Estimated by a model fitted to DFT

compound; space group; case; functional; result
4H-silicon carbide; -; Mg-As pair (Mg_Si–As_Si); ML-estimated hybrid DFT (HSE06); pair binding energy for Fermi energy at the valence band edge (positive means attraction) -0.15 eV
HfO2; Pca21; Cd on Hf's site next to W on Hf's site; estimated hybrid DFT (HSE06); pair binding energy for Cd_Hf• + W_Hf•• -> (Cd_Hf–W_Hf)••• (positive means attraction) 0.04 eV